Machine-learning estimates, not calculations

| Crystal | Functional | Ideal work of separation (W<sub>sep</sub>) [J m-2] |
|---|---|---|
| FeNi(001) [P4/mmm]/TiSi<sub>2</sub>(111) [Fddd] interface | ML-predicted r²SCAN+rVV10 | 3.29 |